Calculated results with some random noise added

{"formula": "m-hafnium oxide", "case": "Li–Sn defect pair (Li_i–Sn_Hf)", "xc": "approximate hybrid DFT (HSE06)", "binding energy of the complex (positive means attraction) for E_F at midgap [eV]": -0.1}